CeTm2Sn3Ir3 (space group I4/mmm, tetragonal)
functional: ML-r²SCAN
remark: probably metallic, and in good metals electrons carry most of the heat
κ_min: 0.58 W/(m·K)

MoCo2 (space group Cmcm, orthorhombic)
functional: ML-r²SCAN
interband ε_2 averaged over 800–2500 nm: 51

PaVBa6 (space group P4/mmm, tetragonal)
functional: ML-r²SCAN
stiffness matrix element C66: 11 GPa

Ag4O(AsO3)2 (space group P-4n2, tetragonal)
functional: ML-DD-r²SCANH with spin-orbit coupling
DD-r²SCANH E_g(min. direct) − E_g(fundamental): 0.03 eV

Ca4SbPO (space group I4mm)
functional: ML-r²SCAN+rVV10
ZPVE: 36 meV atom⁻¹

Ho2SiGeO7 (space group Pmc21)
functional: ML-r²SCAN
K: 146 GPa

Sc2AuZn4Se3 (space group P-4m2)
functional: ML-r²SCAN
maximum ρλ over the transport axes: 113 ×10⁻¹⁶ Ω m²

GaH2(AlH4) (space group C2/c, monoclinic)
functional: ML-r²SCAN+rVV10
Debye temperature (Θ_D): 361 K

Ta2RhSi (space group Amm2, orthorhombic)
functional: ML-r²SCAN
ε″ (interband, 3 eV): 17

MnNi9Si2 (space group P4/mmm, tetragonal)
functional: ML-r²SCAN
transport spin polarization: 42 %

BaY2MgO5 (space group Pmma, orthorhombic)
functional: ML-r²SCAN+U
vibrational contribution to the free energy at 100 K: 54 meV atom⁻¹

UIrS4 (space group P2/m, monoclinic)
functional: ML-r²SCAN
r2SCAN band gap without spin-orbit coupling: 0.7 eV